Q: What does ML-DFT-r2SCAN give for Bi3GaMo2O12 (C2/c)?
A: The K/G is 1.93.

Task: estimate the ML-DFT-r2SCAN result for La2Rh2Si2C (C2/m).
Answer: K/G 1.89

Q: What does ML-DFT-r2SCAN give for LaIr6Ge6 (P6/mmm)?
A: The K/G is 2.08.

Task: estimate the ML-DFT-r2SCAN result for Li2Sn4IrPt (P3m1).
Answer: K/G 2.35

Task: estimate the ML-DFT-r2SCAN result for Tb$_{2}$Cu(SO$_{4}$)$_{2}$(TeO$_{3}$)$_{2}$ (P$\bar{1}$, no. 2).
Answer: K/G 1.66

Task: estimate the ML-DFT-r2SCAN result for V$_{2}$Pd$_{3}$F$_{6}$ (C2/m, no. 12).
Answer: K/G 3.22

Task: estimate the ML-DFT-r2SCAN result for Sc$_{4}$RhPt$_{3}$ (P4/mmm, no. 123).
Answer: K/G 3.76

Q: What does ML-DFT-r2SCAN give for Li$_{4}$Be$_{3}$(PO$_{4}$)$_{3}$Cl (P$\bar{4}$3n, no. 218)?
A: The K/G is 1.60.

Task: estimate the ML-DFT-r2SCAN result for Y$_{6}$Zn$_{3}$GaPd$_{2}$ (C2/m, no. 12).
Answer: K/G 2.14

Q: What does ML-DFT-r2SCAN give for TbVMg$_{3}$ (Pm$\bar{3}$m, no. 221)?
A: The K/G is 1.67.

Q: What does ML-DFT-r2SCAN give for K2IrPt3Se6 (Cmcm)?
A: The K/G is 2.42.

Task: estimate the ML-DFT-r2SCAN result for Ca4SnP4 (P42/nmc).
Answer: K/G 1.86